Surrogate-model predictions

ML-estimated r²SCAN+rVV10 gives C2/m NbSb2(10-1)/P63/mmc Nd(0001) an interface separation energy of 2.1 J/m2.
ML-estimated r²SCAN+rVV10 predicts that Pbcm PbO(100)/Cmcm BaPdS2(010) has an interface separation energy of 0.5 J/m2.